Surrogate-model predictions

- hexagonal Be(0001)/thortveitite-type In₂Si₂O₇(110): ML-predicted r²SCAN+rVV10 (remark: this method failed a lab check: work of separation) ideal work of separation (W_sep) 1.35 J/m²
- TiAl(101)–Al-terminated AlB₂(0001) interface: ML-predicted r²SCAN+rVV10 (remark: this method has passed no lab check, and failed one on pairs that react) separation work 3.15 J/m²
- cubic LaB₆(111)/hexagonal Pt₂Si₃(0001): ML-predicted r²SCAN+rVV10 ideal work of separation (W_sep) 1.94 J/m²
- P4/nmm LaOF(101) on P4/nmm PbClF(001): ML-predicted r²SCAN+rVV10 ideal work of separation (W_sep) 0.37 J/m²